Machine-learning estimates, not calculations

- BaMoO3(100) (Pm-3m) with a LaRh(010) (Cmcm) overlayer: surrogate r2SCAN+rVV10 work of separation 3.14 J/m²
- LaSb(100) (Fm-3m) with a RuB2(001) (Pmmn) overlayer: surrogate r2SCAN+rVV10 work of separation 2.76 J/m²
- Fm-3m NdTe(100) on P63mc AlN(10-10): surrogate r2SCAN+rVV10 (remark: this method failed a lab check: work of separation) work of separation 1.19 J/m²
- Ca3SiO(001) (Pnma) with a MoSi2(001) (I4/mmm) overlayer: surrogate r2SCAN+rVV10 (remark: this method failed a lab check: work of separation) work of separation 1.51 J/m²
- In4Te3(010) (Pnnm) with a V3S(110) (I-42m) overlayer: surrogate r2SCAN+rVV10 (remark: this method failed a lab check: work of separation) work of separation 0.9 J/m²
- CoCr2O4(100) (Fd-3m) with a HfTe3(001) (P2_1/m) overlayer: surrogate r2SCAN+rVV10 (remark: this method failed a lab check: work of separation) work of separation 0.43 J/m²
- Fm-3m PtSn2(111) on I4/mmm Ca4As2O(101): surrogate r2SCAN+rVV10 (remark: this method failed a lab check: work of separation) work of separation 1.14 J/m²
- Ga2O3(01-12) (R-3c) with a Ni(110) (Fm-3m) overlayer: surrogate r2SCAN+rVV10 (remark: this method failed a lab check: work of separation) work of separation 1.88 J/m²
- MgPSe3(0001) (R-3) with a RbNdO2(0001) (R-3m) overlayer: surrogate r2SCAN+rVV10 work of separation 0.34 J/m²
- AlN(0001)A (P6_3mc) with a LaMg2(111) (Fd-3m) overlayer: surrogate r2SCAN+rVV10 (remark: this method failed a lab check: work of separation) work of separation 3.63 J/m²
- MgBe2N2(10-11) (P-3m1) with a Ta3B2(111) (P4/mbm) overlayer: surrogate r2SCAN+rVV10 (remark: this method failed a lab check: work of separation) work of separation 2.09 J/m²
- MoO2(−101)–Fe(110) interface: surrogate r2SCAN+rVV10 (remark: this method has passed no lab check, and failed one on pairs that react) work of separation 2.3 J/m²